* CuPd(110) in contact with MoO2(010): ML-r²SCAN+rVV10 (remark: this method failed a lab check) W_sep 1.2 J/m^2
* Cu3Au(111) on YOF(0001) (rhombohedral oxyfluoride structure): ML-r²SCAN+rVV10 (remark: this method failed a lab check) W_sep 0.5 J/m^2